Estimated by a model fitted to DFT

Formula & Symmetry & System & Method & Remark & Result \\
\hline
h-BN & P63/mmc & C at a site normally held by B as a nearest neighbour of a single Fe atom replacing B & surrogate HSE06 & shallow levels aren't counted & energy of the -1/-2 transition above the valence band top 5.38 eV \\
3C-SiC & - & Mg occupying one Si site and the Au_Si substitutional defect side by side & ML-HSE06 & shallow levels aren't counted & transition level above valence band (0/-1) 0.63 eV \\
Hf0.5Zr0.5O2 in hafnia's polar orthorhombic form, with Hf and Zr in alternate (001) planes & - & F atom at an interstitial site beside a Si_O substitution & estimated HSE06 & shallow levels aren't counted & transition level above valence band (+5/+3) 2.33 eV \\
rutile TiO2 & P42/mnm & Ga replacing a Ti atom paired with a S_O substitution & ML-HSE06 & shallow levels aren't counted & thermodynamic +5/+3 level above the valence band 1.21 eV \\
fluorite CaF2 & - & C in place of one F atom paired with a vacancy on the F site & ML-estimated HSE06 & shallow levels aren't counted & ε(0/-1) referenced to the valence band edge 5.99 eV \\
wurtzite GaN & - & Na substituting for Ga and the O_N substitutional defect on neighbouring sites & surrogate HSE06 & shallow levels aren't counted & ε(0/-1) above the valence band maximum 0.69 eV \\
C & Fd-3m & first-neighbour pair formed by Be occupying one C site and an interstitial O atom & ML-predicted HSE06 & shallow levels aren't counted & E(-1/-2) − E_VBM 3.88 eV \\
silicon & - & Co at an interstitial site with Mn at an interstitial site as its nearest neighbour & surrogate HSE06 & shallow levels aren't counted & +2/+1 ionization level above the VBM 0.56 eV \\
cubic Y2O3 & - & As occupying one O site as a nearest neighbour of one Cd atom in place of a host Y atom & ML-estimated HSE06 & shallow levels aren't counted & location of ε(+1/0) above the valence band edge 2.46 eV \\
alpha-quartz SiO2 & - & Y on the Si site next to an extra, interstitial Fe atom & estimated HSE06 & shallow levels aren't counted & energy of the +2/+1 transition above the valence band top 0.24 eV \\
InGaZnO4 & P2/m & complex of Zr on the Zn site and the In vacancy, an ordered alloy & ML-HSE06 & shallow levels aren't counted & energy of the 0/-1 transition above the valence band top 1.05 eV \\
quartz-type GeO2 & - & Hf replacing a Ge atom beside Cl on the O site & ML-predicted HSE06 & shallow levels aren't counted & transition level above valence band (+2/+1) 0.09 eV \\
monoclinic HfO2 & P21/c & Ta atom occupying a Hf site paired with a Be_i interstitial & ML-predicted HSE06 & shallow levels aren't counted & (0/-1) level measured from the valence band maximum 5.15 eV \\
wurtzite BeO & - & C replacing an O atom beside Ba in place of one Be atom & ML-HSE06 & shallow levels aren't counted & 0/-2 charge-state transition energy above the VBM 5.16 eV \\
HfSiO4 & I41/amd & substitutional zinc on the hafnium sublattice beside a cadmium atom occupying a hafnium site & estimated HSE06 & shallow levels aren't counted & 0/-1 level, VBM-referenced 0.82 eV \\
wurtzite AlN & - & Hf_Al substitutional defect in the first coordination shell of a single Br atom replacing N & surrogate HSE06 & shallow levels aren't counted & transition level above valence band (+2/+1) 3.48 eV \\
zinc-blende InP & F-43m & nearest-neighbour pair of a single Cu atom replacing In and a vacancy on the In sublattice & estimated HSE06 & shallow levels aren't counted & 0/-1 level relative to the VBM 0.44 eV \\
α-Al2O3 & - & Ca at a site normally held by Al adjacent to Mo on the Al sublattice & ML-estimated HSE06 & shallow levels aren't counted & E(+2/+1) − E_VBM 2.1 eV \\
zinc-blende ZnS & F-43m & complex of substitutional Ca on the Zn sublattice and a N interstitial & ML-predicted HSE06 & shallow levels aren't counted & thermodynamic +1/0 level above the valence band 0.86 eV \\
β-Ga2O3 & - & nearest-neighbor pair of substitutional Se on the O sublattice and Nb at a Ga site & surrogate HSE06 & shallow levels aren't counted & +1/0 ionization level above the VBM 3.44 eV \\
bixbyite In2O3 & Ia-3 & substitutional lutetium on the indium sublattice paired with magnesium at an indium site & estimated HSE06 & shallow levels aren't counted & transition level above valence band (+1/0) 0.45 eV \\
bulk 2H-MoS2 & - & K_Mo-Ti_Mo pair & estimated HSE06 & shallow levels aren't counted & location of ε(0/-1) above the valence band edge 0.25 eV \\
wurtzite ZnO & - & nearest-neighbor pair of a H_i interstitial and arsenic in place of one oxygen atom & surrogate HSE06 & shallow levels aren't counted & ε(+2/+1) referenced to the valence band edge 0.38 eV \\
zinc-blende GaAs & F-43m & single Nb atom replacing Ga with Sc on the Ga sublattice as its nearest neighbour & ML-HSE06 & shallow levels aren't counted & +1/0 level relative to the VBM 0.71 eV \\
orthorhombic Si2N2O & - & sulfur on the oxygen site beside substitutional indium on the silicon sublattice & surrogate HSE06 & shallow levels aren't counted & thermodynamic +3/+2 level above the valence band 0.56 eV \\
monoclinic ZrO2 & P21/c & nearest-neighbor pair of a H interstitial and Te in place of one O atom & ML-predicted HSE06 & shallow levels aren't counted & +7/+5 charge-state transition energy above the VBM 0.51 eV \\
litharge-type SnO & - & Mn at a site normally held by Sn directly beside Mg at a site normally held by Sn & ML-HSE06 & shallow levels aren't counted & transition level above valence band (+1/0) 0.15 eV \\
rhombohedral perovskite LaAlO3 & - & Lu in place of one Al atom next to an Y_La substitution & ML-estimated HSE06 & shallow levels aren't counted & +2/+1 charge-state transition energy above the VBM 0.11 eV \\
zinc-blende CdTe & - & Se_Te substitution beside P on the Te site & ML-estimated HSE06 & shallow levels aren't counted & +1/-1 level relative to the VBM 0.18 eV \\
zinc-blende GaP & F-43m & F_P-C_i pair & estimated HSE06 & shallow levels aren't counted & energy of the +2/+1 transition above the valence band top 0.39 eV \\
ZrSiO4 & I41/amd & Ni atom occupying a Si site paired with Ti on the Zr site & estimated HSE06 & shallow levels aren't counted & transition level above valence band (-1/-2) 2.8 eV \\
periclase (MgO) & - & Sb on the Mg site beside an As_O substitution & ML-HSE06 & shallow levels aren't counted & (+5/+4) level measured from the valence band maximum 0.44 eV \\